Machine-learning estimates, not calculations

* P6/mmm MgB2(10-10) on Pbcn W2C(010): estimated r2SCAN+rVV10 work of interfacial separation 4.84 J m⁻²
* LuS(100) on top of BiGaO3(001): estimated r2SCAN+rVV10 (remark: this method failed a lab check: work of separation) work of interfacial separation 1.42 J m⁻²
* R-3m CuAlO2(11-20) on Fm-3m Xe(111): estimated r2SCAN+rVV10 work of interfacial separation 0.24 J m⁻²
* SnO(001) on top of Sc2Se3(001): estimated r2SCAN+rVV10 work of interfacial separation 0.43 J m⁻²
* Cu(100) on top of K2PdCl4(201): estimated r2SCAN+rVV10 (remark: this method failed a lab check: work of separation) work of interfacial separation 0.64 J m⁻²
* AlAs(110) on top of Ba3As2O8(01-12): estimated r2SCAN+rVV10 work of interfacial separation 1.37 J m⁻²
* YCo5(11-21) on top of Ni3P(100): estimated r2SCAN+rVV10 work of interfacial separation 4.1 J m⁻²
* InSb(110) on top of cubic PbTiO3(100): estimated r2SCAN+rVV10 work of interfacial separation 0.45 J m⁻²
* ZnSiN2(100) on top of CaMoO4(101): estimated r2SCAN+rVV10 work of interfacial separation 1.19 J m⁻²
* Pm-3m PrCd(100) on R-3m RbHoS2(11-20): estimated r2SCAN+rVV10 (remark: this method failed a lab check: work of separation) work of interfacial separation 1.21 J m⁻²
* CsAu(110) on top of RuSb2(010): estimated r2SCAN+rVV10 work of interfacial separation 0.83 J m⁻²
* MoSi2(001) on top of NiSi(011): estimated r2SCAN+rVV10 work of interfacial separation 3.11 J m⁻²
* Y4C5(100) on top of Pt2Si(101): estimated r2SCAN+rVV10 work of interfacial separation 2.08 J m⁻²
* HgF2(110) on top of CdP2(100): estimated r2SCAN+rVV10 work of interfacial separation 1.43 J m⁻²
* Co2FeAl(100) on top of AgLaOS(001): estimated r2SCAN+rVV10 (remark: this method failed a lab check: work of separation) work of interfacial separation 2.16 J m⁻²
* IrO2(100) on top of ZrCoBi(110): estimated r2SCAN+rVV10 (remark: this method failed a lab check: work of separation) work of interfacial separation 4.02 J m⁻²